Surrogate-model predictions for known or invented materials (not simulated directly).

When Au3Ir3Mg7Mn3Sr6 (Amm2) is calculated with ML-DFT-r2SCAN, the luminous transmittance of a 10 nm thick film is 33.5 %.
We ran ML-DFT-r2SCAN on BBa2CuPd3Sc3 (R-3m) and found that its luminous transmittance of a 10 nm thick film is 36.5 %.
We ran ML-DFT-r2SCAN on LaSiAl (P-62m) and found that its luminous transmittance of a 10 nm thick film is 21.3 %.
We ran ML-r2SCAN+rVV10 on Ca3InSe (C2/c) and found that its luminous transmittance of a 10 nm thick film is 50.2 %.
When CuGa5Ti6 (Cmmm) is calculated with ML-DFT-r2SCAN, the luminous transmittance of a 10 nm thick film is 26.0 %.
When BaCo2Ni4As3 (P-3m1) is calculated with ML-DFT-r2SCAN, the luminous transmittance of a 10 nm thick film is 34.2 %.
When Ti3VSi3Ni19 (Cc) is calculated with ML-DFT-r2SCAN, the luminous transmittance of a 10 nm thick film is 13.1 %.
When NiRhSr (Imma) is calculated with ML-DFT-r2SCAN, the luminous transmittance of a 10 nm thick film is 29.5 %.
We ran ML-DFT-r2SCAN on AlCo3Ta2 (P63/mmc) and found that its luminous transmittance of a 10 nm thick film is 18.0 %.
We ran ML-DFT-r2SCAN on MgRh3Sn4Sr2 (P-4m2) and found that its luminous transmittance of a 10 nm thick film is 44.9 %.
When BBa2 (P42/mmc) is calculated with ML-DFT-r2SCAN, the luminous transmittance of a 10 nm thick film is 55.1 %.
We ran ML-DFT-r2SCAN on Al10Mn3V18Zr3 (C2/m) and found that its luminous transmittance of a 10 nm thick film is 18.9 %.
When La5Pd3Mn2Al15 (I4mm) is calculated with ML-DFT-r2SCAN, the luminous transmittance of a 10 nm thick film is 21.3 %.
When Be4PdPt (F-43m) is calculated with ML-DFT-r2SCAN, the luminous transmittance of a 10 nm thick film is 29.3 %.
When TiN (titanium nitride) (Fm-3m) is calculated with ML-DFT-r2SCAN, the luminous transmittance of a 10 nm thick film is 71.9 %.
When BaCu2Co2 (I4/mmm) is calculated with ML-DFT-r2SCAN, the luminous transmittance of a 10 nm thick film is 26.9 %.
We ran ML-DFT-r2SCAN on Ti11Al10 (I4/mmm) and found that its luminous transmittance of a 10 nm thick film is 23.1 %.
We ran ML-r2SCAN+rVV10 on Sr2PtGa (R3m) and found that its luminous transmittance of a 10 nm thick film is 53.3 %.
When PPd5Sc (P4/mmm) is calculated with ML-DFT-r2SCAN, the luminous transmittance of a 10 nm thick film is 16.0 %.
We ran ML-DFT-r2SCAN on BeSiY (P-6m2) and found that its luminous transmittance of a 10 nm thick film is 33.6 %.
We ran ML-DFT-r2SCAN on BaPd2 (Fd-3m) and found that its luminous transmittance of a 10 nm thick film is 22.7 %.
We ran ML-DFT-r2SCAN on Cd2Cu (P4/mmm) and found that its luminous transmittance of a 10 nm thick film is 20.5 %.
We ran ML-DFT-r2SCAN on BaIn2PdZn (P4/nmm) and found that its luminous transmittance of a 10 nm thick film is 35.1 %.
We ran ML-DFT-r2SCAN on Ni7Ti6 (R-3m) and found that its luminous transmittance of a 10 nm thick film is 20.2 %.